Task: estimate the ML-r2SCAN+U result for Ni2O(BO3) (Pnma) (remark: without LO-TO splitting).
Answer: maximum zone-center phonon frequency (no LO-TO splitting) 1337 1/cm

Task: estimate the ML-r2SCAN result for Ba2Rb2SeSF2 (P4mm) (remark: without LO-TO splitting).
Answer: maximum zone-center phonon frequency (no LO-TO splitting) 251 1/cm